Hf₂Co₃ in P4/nmm by ML-r2SCAN meta-GGA => optical reflectivity R at 450 nm 51 %
Pa₂V₂Zn₉Cu₂Au₃ in P4/mmm by ML-r2SCAN meta-GGA => optical reflectivity R at 450 nm 57 %
Sc₆Ir₅Ag in Immm by ML-r2SCAN meta-GGA => optical reflectivity R at 450 nm 32 %
Sc₄SiTe₂Se in P2/m by ML-r2SCAN meta-GGA => optical reflectivity R at 450 nm 32 %
CaLaPt2Si2 in P-3m1 by ML-r2SCAN meta-GGA => optical reflectivity R at 450 nm 40 %
SrCaRhSn₂ in P4/nmm by ML-r2SCAN meta-GGA => optical reflectivity R at 450 nm 44 %
V₄Cr₂Tc₃ in P3̄m1 by ML-r2SCAN meta-GGA => optical reflectivity R at 450 nm 60 %
ScMg₄Ag₅ in P4/mmm by ML-r2SCAN meta-GGA => optical reflectivity R at 450 nm 67 %
Co₃IrPd₄ in P4mm by ML-r2SCAN meta-GGA => optical reflectivity R at 450 nm 65 %
ScSi₄Zn in F4̄3m by ML-r2SCAN meta-GGA => optical reflectivity R at 450 nm 55 %
Y₂Ir₄GaB₃ in P4̄m2 by ML-r2SCAN meta-GGA => optical reflectivity R at 450 nm 47 %
Cu₃Ti₄O₁₂ in Im3̄ by ML-r2SCAN meta-GGA => optical reflectivity R at 450 nm 26 %
Pd₄Cr₄Mn in I4/mmm by ML-r2SCAN meta-GGA => optical reflectivity R at 450 nm 54 %
CaLa₃Dy₂Th₃Mg₅ in P4/mmm by ML-r2SCAN meta-GGA => optical reflectivity R at 450 nm 63 %
ordered Zn₂Si₁.₇₅Sn₀.₂₅N in P2/m by ML-r2SCAN meta-GGA => optical reflectivity R at 450 nm 44 %
Cu5MgIn6 in Immm by ML-r2SCAN meta-GGA => optical reflectivity R at 450 nm 78 %
Ni₆AuZn₂ in C2/m by ML-r2SCAN meta-GGA => optical reflectivity R at 450 nm 57 %
La₂NiIn₁₀ in I4/mmm by ML-r2SCAN meta-GGA => optical reflectivity R at 450 nm 63 %
NiPd5As2 in Pbam by ML-r2SCAN meta-GGA => optical reflectivity R at 450 nm 54 %
Zr₃Pd₄Sn₄ in Immm by ML-r2SCAN meta-GGA => optical reflectivity R at 450 nm 48 %
LiAu₄InSn₆ in C2 by ML-r2SCAN meta-GGA => optical reflectivity R at 450 nm 70 %
CaGeC in Cc by ML-r2SCAN+rVV10 => optical reflectivity R at 450 nm 34 %
ordered La₂NbTe₀.₅Se₀.₅ in P2/m by ML-r2SCAN+rVV10 => optical reflectivity R at 450 nm 42 %
Nb3Sn in Pm-3n by ML-r2SCAN meta-GGA => optical reflectivity R at 450 nm 54 %
GaRhCuIn in F-43m by ML-r2SCAN meta-GGA => optical reflectivity R at 450 nm 44 %
ScNiRhPd in Pmmm by ML-r2SCAN meta-GGA => optical reflectivity R at 450 nm 60 %
In5Al4Ag in R3m by ML-r2SCAN meta-GGA => optical reflectivity R at 450 nm 87 %
Sc₃Cu₄ in I4/mmm by ML-r2SCAN meta-GGA => optical reflectivity R at 450 nm 46 %
Ta8MnNb9Al3Cr in Imm2 by ML-r2SCAN meta-GGA => optical reflectivity R at 450 nm 54 %
Tb₃V₂CrFe₈Pt₄ in Cccm by ML-r2SCAN meta-GGA => optical reflectivity R at 450 nm 54 %
Ag₄Pt₃Rh₁₀Au in Cmmm by ML-r2SCAN meta-GGA => optical reflectivity R at 450 nm 70 %
SrTi₄Cu₃Sb₆ in R3m by ML-r2SCAN+rVV10 => optical reflectivity R at 450 nm 45 %